A fitted model's guesses for real and hypothetical materials (not first-principles results).

TiPt$_{8}$ contact on Si(001), with S segregated at the interface / ML-r²SCAN with HSE06 band edges (remark: this method failed a lab check) / electron barrier 0.53 eV